Approximate values: calculated results with some random noise added.

For O substituting for P paired with a P vacancy (O_P–V_P) in cubic gallium phosphide (remark: the host may rearrange around O_P–v_P(0); O_P–v_P can rearrange into a lower defect; v_P can rearrange into a lower defect), the binding energy E_b (positive if bound) for neutral defects at the approximate HSE06 level of theory is about 1.6 eV.
Within the approximate r2SCAN approximation, the energy at the As site in the seventh atomic layer of GaAs relative to the main interface site for selenium occupying the arsenic site at the boundary between the Al0.5Ga0.5As layer and the underlying GaAs(001) (sheet concentration of 1.56×10¹⁴ atoms/cm²) takes the value about 0.1 eV.
For Ag substituting for Zn paired with N substituting for O (Ag_Zn–N_O) in zincite (zinc oxide), we find the approximate HSE06 metastable (1+/2+) thermodynamic transition level above the valence band edge to be 1.33 eV.
The hole injection barrier obtained with approximate r2SCAN with HSE06 band edges for a Zr2Pd/AlGaN2 (0001) Schottky junction (remark: this method failed its lab check) is 3.06 eV.
For reference, the approximate HSE06 E_m (3D) for Au_i diffusion in SiGe (#216, ordered zinc-blende, +1 charge state) is about 0.4 eV.
Our approximate HSE06+SOC estimate of the band offset VBM(ZnS0.125Te0.875) − VBM(MgSe0.6875Te0.3125) for ZnS0.125Te0.875/MgSe0.6875Te0.3125 on GaSb(110) is 1.1 eV.
Going by approximate HSE06, the binding energy E_b (positive if bound) for neutral defects for N substituting for O paired with Sc substituting for Hf (N_O–Sc_Hf) in monoclinic hafnium oxide should be about 1.35 eV.
Approximate HSE06 interface segregation energy E_seg with respect to bulk Si for interfacial Li_i in Si0.75Ge0.25/Si(001) (sheet concentration of 1.69×10¹⁴ atoms/cm²) (remark: the alloy is an ordered stand-in): about -0.02 eV.
Approximate r2SCAN energy change on moving the impurity from the main interface site to the Ga site in the second atomic layer of Al0.25Ga0.75N for Al- or Ga-site Sc at the Al0.25Ga0.75N-on-GaN(0001) interface (sheet concentration of 2.85×10¹⁴ atoms/cm²): 0.0 eV.
For H_i diffusion in ZnS (zinc sulfide) (#216, zinc-blende, +1 charge state), the E_m (3D) expected from approximate HSE06 is about 0.98 eV.
With exchange and correlation described by approximate r2SCAN, the segregation energy E_seg from the GaAs interior for interfacial Li_i in GaAs/Ge(001) (sheet concentration of 0.78×10¹⁴ atoms/cm²) is -0.25 eV.
Approximate HSE06 predicts the metastable (1-/0) thermodynamic transition level below the conduction band edge for Ca on Hf's site next to N on O's site in monoclinic HfO2 (P21/c) to be about 3.7 eV.
Approximate r2SCAN+rVV10 | the Zr (0001)–1L MoSSe (Se side down) interface | unrelaxed W_sep | about 2.53 J m-2
For P_i diffusion in Ga2O3 (gallium oxide) (#12, β-phase, +5 charge state) (remark: In r2SCAN a form with the displaced host atom further from the guest, or the host further rearranged, lies up to 0.2 eV below the lowest compact form), we find the approximate HSE06 migration energy (E_m) parallel to [0 1 0] to be about 2.92 eV.
In the case of substitutional Be on Ge or Si sites at the Ge/Si(001) interface (sheet concentration of 1.69×10¹⁴ atoms/cm²), the energy at the substitutional site in the second Ge atomic layer relative to the main interface site from approximate r2SCAN is about 0.01 eV.
